# Predictions of a model fitted to DFT for real and hypothetical materials (not simulated directly)

Ni2YAs2 (space group #166)
functional: ML-r2SCAN meta-GGA
bulk resistivity at room temperature: 31 uOhm cm

Sc2Rb7CsCBr3 (space group #123)
functional: ML-r2SCAN meta-GGA
bulk resistivity at room temperature: 35 uOhm cm

Y3Sb2Te (space group #194)
functional: ML-PBEsol with spin–orbit coupling
bulk resistivity at room temperature: 25 uOhm cm

Ni2MgH3 (space group #139)
functional: ML-r2SCAN meta-GGA
bulk resistivity at room temperature: 9 uOhm cm

Sn2Zn2Al2Y7 (space group #111)
functional: ML-PBEsol with spin–orbit coupling
bulk resistivity at room temperature: 104 uOhm cm

Bi3Tl (space group #221)
functional: ML-r2SCAN meta-GGA
bulk resistivity at room temperature: 35 uOhm cm

Al4Ca (space group #139)
functional: ML-r2SCAN meta-GGA
bulk resistivity at room temperature: 22 uOhm cm

In8AlHf3 (space group #191)
functional: ML-r2SCAN meta-GGA
bulk resistivity at room temperature: 28 uOhm cm

Ga4BeNi3 (space group #166)
functional: ML-r2SCAN meta-GGA
bulk resistivity at room temperature: 11 uOhm cm

RhHoC2 (space group #38)
functional: ML-DFT (PBEsol)
bulk resistivity at room temperature: 47 uOhm cm

AuLa3O (space group #221)
functional: ML-r2SCAN meta-GGA
bulk resistivity at room temperature: 43 uOhm cm

Mo5Ni7ZnTa3 (space group #6)
functional: ML-r2SCAN meta-GGA
bulk resistivity at room temperature: 57 uOhm cm

CaAl3 (space group Pnma)
functional: ML-r2SCAN meta-GGA
bulk resistivity at room temperature: 27 uOhm cm

La14YIn4Ga3Rh6 (space group P2/m)
functional: ML-r2SCAN meta-GGA
bulk resistivity at room temperature: 165 uOhm cm

Ho8Hf3Ti21 (space group P-31m)
functional: ML-r2SCAN meta-GGA
bulk resistivity at room temperature: 179 uOhm cm

NbHf2Er3N6 (space group #121)
functional: ML-r2SCAN meta-GGA
bulk resistivity at room temperature: 38 uOhm cm

Sr5Cu4Sb4Pd6 (space group Pmc21)
functional: ML-r2SCAN meta-GGA
bulk resistivity at room temperature: 40 uOhm cm

Ir2LaSi2 (space group #11)
functional: ML-r2SCAN meta-GGA
bulk resistivity at room temperature: 50 uOhm cm

Mn2NiS4 (space group #227)
functional: ML-r2SCAN meta-GGA
bulk resistivity at room temperature: 66 uOhm cm

Pd5GaLi14Rb2Br6 (space group #162)
functional: ML-r2SCAN meta-GGA
bulk resistivity at room temperature: 38 uOhm cm

Co5Ni4 (space group I4/mmm)
functional: ML-DFT (PBEsol)
bulk resistivity at room temperature: 2.1 uOhm cm

Al9Pd3Mg2 (space group #15)
functional: ML-r2SCAN meta-GGA
bulk resistivity at room temperature: 21 uOhm cm

Pd2SmGe2 (space group #129)
functional: ML-r2SCAN meta-GGA
bulk resistivity at room temperature: 30 uOhm cm

Ge5S2N (space group C2/c)
functional: ML-r2SCAN meta-GGA
bulk resistivity at room temperature: 85 uOhm cm